A fitted model's guesses for real and hypothetical materials

At the ML-RPBE level, Ir3V4(100) (I4/mmm) shows an adsorption energy of S by RPBE of -2.90 eV.

According to ML-r2SCAN with HSE06 band edges, a Zr_{Y} center in Y2C3N6 (R-3c) (remark: further charges may be stable) has a transition level above valence band (0/-1) of 4.30 eV.